Estimates, from a fitted model

Columns: ML-estimated formation enthalpy [eV per atom]; ML-estimated heat conductivity [W/(m K)]
hexagonal AgGdSn (P63mc, hexagonal) | -0.59 2.2
Tb5Ni2Al4 (Pbam) | -0.53 9
Y0.75Bi1.25Te3 | -0.66 1.0
AgAl5S8 | -1.22 2.3
NiSb3 | -0.17 21
C3Fe5 | 0.05 16
Cs15Si4 | -0.05 0.57
Mn3N1.87Al0.08 | -0.44 13
AuLi | -0.48 90
Al6Ca4CrO16 | -3.22 4.1
Au1.3Te0.7Pb0.951 | -0.18 12
rhombohedral As2Zn17 (R-3m, rhombohedral) | -0.07 28
Br6Cl3Rb5W | -1.69 0.61
Ag2MnS4Si | -0.66 0.58
LiCd4 (I4/mmm) | -0.14 90
HfZn2.4Si0.6 | -0.42 17